{"compound": "monoclinic W2Cu2ZnTmO10", "space_group": "P2_1, monoclinic", "method": "ML-DFT (r2SCAN)", "electronic permittivity": 6.19}
{"compound": "orthorhombic Y6Sr2BaO12", "space_group": "Pna2_1, orthorhombic", "method": "ML-PBE0", "electronic permittivity": 3.67}
{"compound": "monoclinic Ga2CaSr2N4", "space_group": "C2/c, monoclinic", "method": "ML-DFT (r2SCAN)", "electronic permittivity by r2SCAN": 5.65}
{"compound": "orthorhombic Bi2La4C3O15", "space_group": "Pmm2, orthorhombic", "method": "ML-DFT (r2SCAN)", "electronic permittivity by r2SCAN": 4.16}
{"compound": "orthorhombic MgSeO4", "space_group": "Imm2, orthorhombic", "method": "ML-r2SCANh", "electronic permittivity": 2.61}
{"compound": "orthorhombic ZnCu2GeS4", "space_group": "Pmn2_1, orthorhombic", "method": "ML-DFT (r2SCAN)", "electronic permittivity by r2SCAN": 7.78}
{"compound": "triclinic PuCaNa2O4", "space_group": "P-1, triclinic", "method": "ML-hybrid DFT (HSE06)", "electronic permittivity": 3.36}
{"compound": "CsThGa7Te10", "space_group": "P21/m", "method": "ML-hybrid DFT (HSE06)", "electronic permittivity": 7.64}
{"compound": "orthorhombic NaB3H8", "space_group": "Pmn2_1, orthorhombic", "method": "ML-hybrid DFT (HSE06)", "electronic permittivity": 2.58}
{"compound": "hexagonal SiGeSe2S2", "space_group": "P6_3/mmc, hexagonal", "method": "ML-DFT (r2SCAN)", "electronic permittivity by r2SCAN": 5.39}
{"compound": "tetragonal AgCu3Li2Sr3O6", "space_group": "P4_122, tetragonal", "method": "ML-DFT (r2SCAN)", "electronic permittivity": 4.61}
{"compound": "tetragonal Be2AgBTe4", "space_group": "I-42m, tetragonal", "method": "ML-DFT (r2SCAN)", "electronic permittivity": 8.2}